All results below come from a machine-learned surrogate that estimates what the named method would give; none is a calculation or measurement. Some random noise has been added.

In estimated r2SCAN+rVV10, the relaxed work of adhesion associated with a layer of Na(110) on a substrate of Si-terminated FeSi-type CoSi(111) with 12.8 atoms/nm² of carbon sandwiched between them (remark: this method has passed no lab check, and failed one on pairs that react) is about 1.8 J m-2.
In the case of V(110) deposited over a sheet density of 1.0e15 hydrogen atoms per cm² on bixbyite-type Y₂O₃(110) (remark: this method failed a lab check: a work of adhesion's change between two substrates), the relaxed work of separation (cost per unit area of detaching the film, with the impurity on the more favourable face) from estimated r2SCAN+rVV10 is 1.23 J m-2.
Evaluating the work of separation for Pb(111) on Sr-terminated cubic perovskite-type SrVO₃(001) with 2.7e14 atoms/cm² of oxygen between them (remark: this method has passed no lab check, and failed one on pairs that react) with estimated r2SCAN+rVV10 gives 0.7 J m-2.
What does estimated DFT (r2SCAN) give for the relaxed separation work of a layer of TiAl(101) on a substrate of β-YF3-type YF₃(010) with 9.0e14 atoms/cm² of titanium sandwiched between them (remark: not checked against measurements)? 0.9 J m-2.
